Learned estimates of DFT results for materials that may not exist

When Be$_{7}$P$_{3}$H$_{2}$I$_{3}$Br$_{2}$ (P-1) is calculated with ML-r2SCAN+rVV10, the volume is 21 Å³ per atom.